Machine-learning estimates, not calculations

| Formula | Space group | Case | Functional | Remark | Result |
|---|---|---|---|---|---|
| HfO2 | - | +6 state of the Se interstitial, polar orthorhombic | surrogate r2SCAN | - | rate-limiting migration barrier 2.4 eV |
| 3C-SiC | - | Cl_C-H_i pair | ML-estimated HSE06 | - | association energy for Cl_C(+1) + H_i(+1) → Cl_C–H_i(+2) 1.89 eV |
| α-Al2O3 | - | Sb on Al's site next to Ti on Al's site | ML-estimated HSE06 | shallow levels aren't counted | +2/+1 level, VBM-referenced 4.37 eV |
| wurtzite AlN | P63mc | P substituting for N beside Ge at an Al site | surrogate HSE06 | - | complex binding energy for total charge -1 0.85 eV |